Surrogate-model predictions

Cu3Sn(001) deposited on ZrTe2(0001) by ML-r2SCAN+rVV10 → ideal work of separation (W_sep) 0.48 J/m^2
IrGe4(10-11) deposited on AuI(001) by ML-r2SCAN+rVV10 (remark: this method failed a lab check: work of separation) → ideal work of separation (W_sep) 0.31 J/m^2
Rb3AuO(100) deposited on BaMoO4(001) by ML-r2SCAN+rVV10 → ideal work of separation (W_sep) 0.68 J/m^2
NbB(010) deposited on PbCl2(100) by ML-r2SCAN+rVV10 (remark: this method failed a lab check: work of separation) → ideal work of separation (W_sep) 1.53 J/m^2
TiO2(112) [I4_1/amd] deposited on BaTe(100) by ML-r2SCAN+rVV10 → ideal work of separation (W_sep) 0.45 J/m^2
ZrS(001) deposited on Cs(110) by ML-r2SCAN+rVV10 → ideal work of separation (W_sep) 0.47 J/m^2
Fe3Al2Si4(001) deposited on TlErS2(0001) by ML-r2SCAN+rVV10 (remark: this method failed a lab check: work of separation) → ideal work of separation (W_sep) 0.7 J/m^2
BaAl2O4(0001) deposited on SnO(001) by ML-r2SCAN+rVV10 → ideal work of separation (W_sep) 0.44 J/m^2
Ti3Al(10-10) deposited on SrIn2P2(0001) by ML-r2SCAN+rVV10 (remark: this method failed a lab check: work of separation) → ideal work of separation (W_sep) 2.65 J/m^2
K(110) on Mo-ended Mo3Si(001) (A15 structure) by ML-r2SCAN+rVV10 (remark: this method has passed no lab check, and failed one on pairs that react) → separation work 1.02 J/m^2
RuSb2(110) deposited on TlSbTe2(10-14) by ML-r2SCAN+rVV10 → ideal work of separation (W_sep) 0.66 J/m^2
Co2FeAl(110) deposited on Pd7Se2(001) by ML-r2SCAN+rVV10 → ideal work of separation (W_sep) 3.1 J/m^2
HfRu(100) deposited on Zr(0001) by ML-r2SCAN+rVV10 → ideal work of separation (W_sep) 5.26 J/m^2
P63/mmc MgMoN2(10-12) on Fm-3m CaSe(100) by ML-r2SCAN+rVV10 → ideal work of separation (W_sep) 0.69 J/m^2
Pm-3m YZn(110) on Cmcm ZrSi2(021) by ML-r2SCAN+rVV10 → ideal work of separation (W_sep) 2.51 J/m^2
Pm-3n V3Sb(110) on Cmcm CaAg(001) by ML-r2SCAN+rVV10 → ideal work of separation (W_sep) 2.4 J/m^2
Cu2ZnSnS4(100) deposited on V2MoO8(010) by ML-r2SCAN+rVV10 → ideal work of separation (W_sep) 0.49 J/m^2
LiTl(100) deposited on AlP(110) by ML-r2SCAN+rVV10 (remark: this method failed a lab check: work of separation) → ideal work of separation (W_sep) 0.97 J/m^2
Fd-3m LaNi2(111) on Cmcm YSi(010) by ML-r2SCAN+rVV10 → ideal work of separation (W_sep) 1.85 J/m^2
PdGe(011) deposited on PbZrO3(011) by ML-r2SCAN+rVV10 (remark: this method failed a lab check: work of separation) → ideal work of separation (W_sep) 1.16 J/m^2
cubic GeTe(110) deposited on Si2CN4(100) by ML-r2SCAN+rVV10 → ideal work of separation (W_sep) 0.62 J/m^2
I41/amd CaCrO4(100) on P-3m1 MgCl2(0001) by ML-r2SCAN+rVV10 → ideal work of separation (W_sep) 0.23 J/m^2
Fm-3m Ni(100) on P-3m1 Ge2As2Te5(0001) by ML-r2SCAN+rVV10 (remark: this method failed a lab check: work of separation) → ideal work of separation (W_sep) 1.9 J/m^2
P6/mmm ZrB2(10-11) on Pm-3n V3Sb(100) by ML-r2SCAN+rVV10 → ideal work of separation (W_sep) 3.75 J/m^2